Predictions of a model fitted to DFT.

* Be on 3C-SiC(001): ML-DFT-r2SCAN interface energy 2.29 J/m²
* Rh<sub>2</sub>Ge contact on Si(110): ML-DFT-r2SCAN interface energy -0.82 J/m²
* Ta<sub>5</sub>B<sub>6</sub> contact on c-BN(001): ML-DFT-r2SCAN interface energy 4.50 J/m²
* Mo<sub>2</sub>C contact on Ge(110): ML-DFT-r2SCAN interface energy 1.55 J/m²
* CoSn<sub>2</sub> contact on Si(110): ML-DFT-r2SCAN interface energy 0.62 J/m²
* ScSi on Ga2AsP(110): ML-DFT-r2SCAN interface energy -0.21 J/m²
* Mo3Si on 4H-SiC(0001): ML-DFT-r2SCAN interface energy 2.24 J/m²
* NiSi contact on CdTe(001): ML-DFT-r2SCAN interface energy 1.35 J/m²
* PtTe<sub>2</sub> contact on 4H-SiC(0001): ML-DFT-r2SCAN interface energy 1.04 J/m²
* SrVO3 on Si(110), with segregated Al: ML-DFT-r2SCAN interface energy -2.13 J/m²
* Hf on GaN(10-10): ML-DFT-r2SCAN interface energy -2.57 J/m²
* VNi<sub>3</sub> contact on ZnTe(110): ML-DFT-r2SCAN interface energy 1.27 J/m²
* V3Sb on AlN(000-1): ML-DFT-r2SCAN interface energy 2.33 J/m²
* La<sub>3</sub>Sn<sub>7</sub> contact on 4H-SiC(000-1): ML-DFT-r2SCAN interface energy 1.52 J/m²
* V<sub>3</sub>Sb contact on Si(110): ML-DFT-r2SCAN interface energy 0.63 J/m²
* Ga contact on Ga<sub>2</sub>AsP(001): ML-DFT-r2SCAN interface energy 0.64 J/m²